Formula  Symmetry  Method  Shear modulus [GPa]
Ba$_2$Lu$_3$Si$_4$BiO$_{16}$  C2/c  ML-r2SCAN+rVV10  57
Sc5SnGe2  I4/mcm  ML-DFT (r2SCAN)  51
yttrium indium sulfide (YInS$_2$)  R-3m  ML-r2SCAN+rVV10  27.0
La$_{16}$Co$_4$Ir$_3$Ru intermetallic  P2$_1$/c  ML-DFT (r2SCAN)  13.4
C$_{12}$H$_{12}$Br$_3$N$_2$O  P-1  ML-r2SCAN+rVV10  5.7
titanium vanadium germanide (Ti$_6$V$_2$Ge)  P-1  ML-DFT (r2SCAN)  51
silver aluminum germanide (AgAlGe)  F-43m  ML-DFT (r2SCAN)  18.6
Si$_3$PtAl$_4$  R-3  ML-DFT (r2SCAN)  40.8
palladium arsenide (Pd$_5$As$_3$)  Pmc2$_1$  ML-r2SCAN+rVV10  27.1
rubidium scandium oxide (RbScO$_2$)  R-3m  ML-r2SCAN+rVV10  67
Ba$_8$Y intermetallic  I4/mmm  ML-DFT (r2SCAN)  5.9
Sr2Sc3In4AgO13  R32  ML-DFT (r2SCAN)  48.7